ML estimates (not simulated directly).

With ML-r2SCAN+rVV10, we obtain for Ag3 Ga1 O5 Sn1 (P21/c) (remark: without LO-TO splitting) a top zone-centre optical mode of 677 cm^-1.
Calculations on Ni1 Sn5 Ti1 (P6/mmm) with ML-r²SCAN (remark: without LO-TO splitting) yield a top zone-centre optical mode of 237 cm^-1.
With ML-r2SCAN+rVV10, we obtain for Cs4 Hg2 La12 S36 Sn7 (P42/m) (remark: without LO-TO splitting) a top zone-centre optical mode of 387 cm^-1.
With ML-r²SCAN, we obtain for Te1 Ti2 (P-3m1) (remark: without LO-TO splitting) a top zone-centre optical mode of 265 cm^-1.
With ML-r²SCAN, we obtain for Ca2 O9 Ta2 Ti1 (Cc) (remark: without LO-TO splitting) a top zone-centre optical mode of 926 cm^-1.
With ML-r2SCAN+rVV10, we obtain for CuCrO4 (C2/c) (remark: without LO-TO splitting) a top zone-centre optical mode of 966 cm^-1.
With ML-DFT-LDA, we obtain for La1 O6 Sc1 Sr1 Zr1 (C2/m) (remark: without LO-TO splitting) a top zone-centre optical mode of 757 cm^-1.
With ML-r2SCAN+U, we obtain for Cu1 Ni3 O6 (P-1) (remark: without LO-TO splitting) a top zone-centre optical mode of 671 cm^-1.
Calculations on Li2SO4 (Fddd) with ML-r²SCAN (remark: without LO-TO splitting) yield a top zone-centre optical mode of 1174 cm^-1.
With ML-r2SCAN+U, we obtain for K2ZnCoF6 (P4/mmm) (remark: without LO-TO splitting) a top zone-centre optical mode of 506 cm^-1.
With ML-r2SCAN+U, we obtain for Co10 Nb1 O22 V2 (Pc) (remark: without LO-TO splitting) a top zone-centre optical mode of 806 cm^-1.
Calculations on ZnCN2 (zinc cyanamide) (R-3m) with ML-r²SCAN (remark: without LO-TO splitting) yield a top zone-centre optical mode of 2030 cm^-1.
Calculations on Al1 O8 Ta3 (Ibam) with ML-r2SCANh (remark: without LO-TO splitting) yield a top zone-centre optical mode of 884 cm^-1.
With ML-r²SCAN, we obtain for H4 Ni1 Sr1 Yb1 (P213) (remark: without LO-TO splitting) a top zone-centre optical mode of 1548 cm^-1.
Calculations on As1 Ba2 Be2 O1 P1 (Cm) with ML-r²SCAN (remark: without LO-TO splitting) yield a top zone-centre optical mode of 716 cm^-1.
With ML-r2SCAN+rVV10, we obtain for RaZnSnS4 (Ama2) (remark: without LO-TO splitting) a top zone-centre optical mode of 377 cm^-1.
Calculations on SrScCuS3 (Pnma) with ML-r²SCAN (remark: without LO-TO splitting) yield a top zone-centre optical mode of 341 cm^-1.
Calculations on C2H6KN4O4P (Fdd2) with ML-r2SCAN+rVV10 (remark: without LO-TO splitting) yield a top zone-centre optical mode of 3602 cm^-1.
With ML-r²SCAN, we obtain for Ag1 As2 Ca2 Mn1 O2 (P-4m2) (remark: without LO-TO splitting) a top zone-centre optical mode of 493 cm^-1.
With ML-r²SCAN, we obtain for Ga1 La2 Ni2 (Immm) (remark: without LO-TO splitting) a top zone-centre optical mode of 180 cm^-1.
With ML-r2SCAN+rVV10, we obtain for Al10 Be9 Ge2 Se20 (Pmn21) (remark: without LO-TO splitting) a top zone-centre optical mode of 574 cm^-1.
With ML-PBEsol+U, we obtain for ordered Ba0.5Ca0.5Fe2S4 (P-31m) (remark: without LO-TO splitting) a top zone-centre optical mode of 420 cm^-1.
Calculations on CuZnPtO4 (Imma) with ML-r²SCAN (remark: without LO-TO splitting) yield a top zone-centre optical mode of 642 cm^-1.
Calculations on Mn1 P2 S4 (C2/m) with ML-r²SCAN (remark: without LO-TO splitting) yield a top zone-centre optical mode of 535 cm^-1.
Calculations on MgBe2Te3 (Cc) with ML-r2SCANh (remark: without LO-TO splitting) yield a top zone-centre optical mode of 467 cm^-1.
With ML-r²SCAN, we obtain for SrTiO3 (STO) (Cmc21) (remark: without LO-TO splitting) a top zone-centre optical mode of 792 cm^-1.
Calculations on C8 Hf21 Ir21 Y9 (I-4m2) with ML-r²SCAN (remark: without LO-TO splitting) yield a top zone-centre optical mode of 619 cm^-1.
With ML-r²SCAN, we obtain for Ga3 Ge16 Ir21 (R-3m) (remark: without LO-TO splitting) a top zone-centre optical mode of 278 cm^-1.
With ML-r²SCAN, we obtain for Tl3(AsF6)F6 (P-1) (remark: without LO-TO splitting) a top zone-centre optical mode of 677 cm^-1.
With ML-r2SCAN+U, we obtain for Fe1 O6 Ti2 (P42/mnm) (remark: without LO-TO splitting) a top zone-centre optical mode of 787 cm^-1.
Calculations on Co2FePdO6 (R3) with ML-r2SCAN+U (remark: without LO-TO splitting) yield a top zone-centre optical mode of 631 cm^-1.
With ML-r²SCAN, we obtain for Ga10 La10 Pd1 Rh2 Sr1 (P4/mmm) (remark: without LO-TO splitting) a top zone-centre optical mode of 189 cm^-1.